These notes report only estimates from a machine-learned model of what the named methods would give, not calculations or measurements. Some random noise has been added.

When the Cd/Si(111) heterointerface hosting the C_i defect (remark: an idealized interface) is treated with surrogate r²SCAN, the minimum segregation energy (interface minus semiconductor interior, at the most favourable site) is -1.0 eV.
With the surrogate r²SCAN functional, the solute segregation energy (energy with the dopant at its preferred interface site less that with it in the semiconductor) for one C atom in place of a host Si atom in the interfacial region of NbB2/Si(110) (remark: an idealized interface) works out to -0.70 eV.
With exchange and correlation described by surrogate r²SCAN, the interface segregation energy (referenced to the dopant inside the semiconductor, negative if the best interface site attracts it) for H at an interstitial site at the buried interface of RhSi-covered Ge(100) (remark: an idealized interface) is -1.13 eV.
Based on surrogate r²SCAN, the interfacial segregation energy for the IrGa/Si(110) interface with a single N interstitial (remark: an idealized interface) is estimated at -1.7 eV.
System: substitutional S on the Si site at the interface of PdGa5 on Si(110) (remark: an idealized interface); functional: surrogate r²SCAN; interfacial dopant segregation energy: -2.6 eV.
In the case of an interstitial Ta atom at the interface of ErSi on Ge(110) (remark: an idealized interface), the best-site segregation energy (interface minus semiconductor interior) from surrogate r²SCAN is about -3.3 eV.
